Estimates, from a fitted model

# ML-estimated bulk modulus K [GPa]; ML-estimated heat of formation [eV/at.]; ML-estimated microhardness [GPa]; ML-estimated linear thermal expansion coefficient [10⁻⁶/K]
Sr2CoPtO6 [R-3]: 144, -1.9, 8, 11.5
Ce4CoSb2S10: 59, -1.6, 2.7, 12.4
ZrSiO [P4/nmm]: 181, -2.1, 11, 8.6
LuRh5: 195, -0.29, 2.8, 8.4
BCl12: 6.8, -0.42, 0.68, 37.1
TmPS2I4O16: 37.0, -1.4, 3.3, 19.2
AlRh2O2C: 190, -1.3, 10, 7.4
B12Sr [Fm-3m]: 190, -0.26, 39, 5.8
KRb3Mo2H12O14: 19.1, -1.5, 1.2, 29.9
Sr2O3: 87, -2.5, 4.4, 16.6
Lu3VCu12Ge6C: 127, -0.29, 5.3, 14.5
Nb2Mg2O7: 129, -3.0, 8, 7.8
Sn4Se1.25S3.75: 28.4, -0.47, 1.0, 14.8
K2Mn2Ni4Ge4O15: 86, -1.8, 5.2, 10.6
YSb2Si2: 69, -0.45, 4.8, 10.4
Be3Al1.93Cr0.07Si6O18: 174, -3.2, 15, -0.1
Cu3Pb: 98, 0.06, 3.5, 20.1
Fe2.925Ca0.0802Cu0.0008Mg0.069Al1.9Si3O12: 178, -2.8, 14, 5.3
K4Hg3I9Cl: 13.6, -1.0, 0.44, 37.4
Hf4FeO5: 206, -2.7, 14, 8.2
AgGe3I13: 10.2, -0.30, 0.8, 28.1
C0.85Ni0.15: 181, 0.27, 25, 6.5
Cs4SnBr6: 10.6, -1.7, 0.46, 38.3
Fe3P0.59S0.41: 153, -0.29, 7.0, 11.1
MnAlPd2: 141, -0.67, 3.0, 13.6
Nb2Ni4S9: 43.3, -0.77, 3.9, 15.1
V2Al12.12In8.08: 75, -0.04, 2.7, 18.4
PdMnO2: 153, -1.4, 6.8, 7.5
AlCrInC: 129, -0.10, 4.6, 10.8
AsAlO3: 51, -2.4, 6.9, 14.9
ZrVFe: 143, -0.20, 7.4, 8.7
Ga4Ho3Rh4: 124, -0.9, 5.4, 11.6